Estimated by a model fitted to DFT

Crystal	Theory	Remark	W_sep [J m-2]
PbBrF(001)/KErTe2(10-11) interface	estimated r2SCAN+rVV10	-	0.2
Pnma Pt2Ge3(100) on Fm-3m RbH(110)	estimated r2SCAN+rVV10	this method failed a lab check: work of separation	1.3
Pd(001) on a MgF2(110) substrate	estimated r2SCAN+rVV10	this method failed a lab check: a work of adhesion's change between two substrates	0.6
P-3m1 Co2AlSi2(0001) on F-43m BAs(111)B	estimated r2SCAN+rVV10	this method failed a lab check: work of separation	2.2
ZrSiS(001)/YIr2(100) interface	estimated r2SCAN+rVV10	-	1.9
P21/m HfTe3(001) on P-4m2 AlInP2(112) [zincblende (110)]	estimated r2SCAN+rVV10	this method failed a lab check: work of separation	0.5
SrGa4(103)/MgPd(110) interface	estimated r2SCAN+rVV10	-	1.9
CuPd(110) on an OsB2(210) substrate	estimated r2SCAN+rVV10	this method has passed no lab check, and failed one on pairs that react	3.3
P63/mmc Ru(10-11) on P63/mcm Ta5N6(10-10)	estimated r2SCAN+rVV10	-	5
PdCu3(100)/ZrGe(010) interface	estimated r2SCAN+rVV10	-	3.1
Zr(0001)/K3P(0001) interface	estimated r2SCAN+rVV10	this method failed a lab check: work of separation	0.8
I41/amd Sn(101) on P-3m1 Nd2O3(0001)	estimated r2SCAN+rVV10	this method failed a lab check: work of separation	0.6